ML estimates for known or invented materials (not calculations).

Formula  Symmetry  System  Method  Remark  Result
a-As30S67Se3  -  -  ML-r2SCAN+rVV10  a learned potential made the glass  Young's modulus 12.7 GPa
a-Zr0.92Hf0.08O0.8N0.8  -  -  ML-r2SCAN with HSE06's shift  a learned potential made the glass; this method failed a lab check  estimated Tauc gap 2.97 eV
As1 Ge1 Pd3  No. 26  -  ML-r2SCAN  -  formation energy -0.38 eV per atom
PtAl2/AlGaN2 (0001)  -  -  ML-r2SCAN  -  interface energy 1.21 J/m²
NaAg4F7 (sodium silver fluoride)  No. 8  -  ML-r2SCAN  -  electron effective mass 10.5 electron masses
Au16 Ga3 Ge2 Pt1  No. 12  -  ML-r2SCAN  -  plasma frequency 5.01 eV
SrCaTaN3 (strontium calcium tantalum nitride)  No. 15  -  ML-r2SCAN  -  static dielectric constant 15.5
Ag3 F6 Na3 O6 W2  No. 148  nitrogen substitutional on oxygen (N_O)  ML-HSE06  further charges may be stable  transition level above valence band (0/-1) 1.30 eV
amorphous SiO2/HfO2 stack with an oxide layer whose cations are 75% dysprosium and 25% uranium  -  -  ML-r2SCAN  a learned potential made the glass; this method failed a lab check; the HfO2 is largely crystalline  threshold shift -0.263 V
SmRh3Si2 (samarium rhodium silicide)  No. 191  -  ML-r2SCAN  -  bulk modulus 190 GPa
Fm-3m Co (110)/P-1 Ca2V2O7 (001) interface  -  -  ML-r2SCAN+rVV10 with HSE06 band edges  this method failed a lab check  electron barrier 0.69 eV
V-Rh compound V13Rh3  No. 221  -  ML-r2SCAN  -  formation energy -0.29 eV per atom
La2ScMg  P4/mmm  -  ML-r2SCAN  -  shear modulus 20.2 GPa
Pm-3m ZrRu (100)/P42/nmc HfO2 (001) interface  -  -  ML-r2SCAN+rVV10 with HSE06 band edges  this method failed a lab check  electron barrier 1.42 eV
I4/mcm CuAl2 (211)/I4/mmm Pr2O2Te (103) interface, coincidence cell 2  -  -  ML-r2SCAN+rVV10 with HSE06 band edges  this method failed a lab check; 4f levels left out  electron barrier 0.75 eV
a-Al2O3 with an AgHf overlayer, with 7 interfacial O atoms per nm²  -  -  ML-r2SCAN  a learned potential made the glass  unrelaxed work of separation 3.16 J/m²